Estimated by a model fitted to DFT

When a calcium hydride (100)/zinc selenide (110) junction is calculated with ML-r2SCAN+rVV10, the work of separation is 0.7 J/m².
When a MgCu2(110)/nickel(II) sulfide (11-20) junction is calculated with ML-r2SCAN+rVV10, the work of separation is 2.1 J/m².
When an antimony(01-15)/LaRh2(110) junction is calculated with ML-r2SCAN+rVV10, the work of separation is 2.4 J/m².
When a ZrRh3(100)/Sr4As2O(001) junction is calculated with ML-r2SCAN+rVV10 (remark: this method failed a lab check: work of separation), the work of separation is 1.7 J/m².
We ran ML-r2SCAN+rVV10 on a copper(100)/potassium auride oxide (110) junction (remark: this method failed a lab check: work of separation) and found that its work of separation is 0.6 J/m².
We ran ML-r2SCAN+rVV10 on a Co2MnGa(100)/CuAu(001) junction and found that its work of separation is 4.4 J/m².
We ran ML-r2SCAN+rVV10 on I4/m Ti4O5(100) on I4/mmm Ba2ZrO4(001) (remark: this method failed a lab check: work of separation) and found that its work of separation is 1.6 J/m².
We ran ML-r2SCAN+rVV10 on P63/mmc Co(10-11) on Pm-3m SmRh(111) and found that its work of separation is 3.3 J/m².